Q: What does ML-r²SCAN+U shifted to the HSE06 gap give for CrZnBiO5 (P21/c)?
A: The birefringence at long wavelengths is 0.16.

Q: What does ML-DFT (r2SCAN) give for Al2Au6Ni (Fmmm)?
A: The resistivity times mean free path along best axis is 10 ×10⁻¹⁶ Ω m².